Machine-learning estimates, not calculations

Q: What does surrogate r²SCAN+rVV10 give for hexagonal AuSn(0001)/tetragonal Sn(100)?
A: The W$_{sep}$ is 1.68 J/m^2.

Task: estimate the surrogate r²SCAN+rVV10 result for cubic TiN(100)/orthorhombic CaAg(001).
Answer: W$_{sep}$ 1.13 J/m^2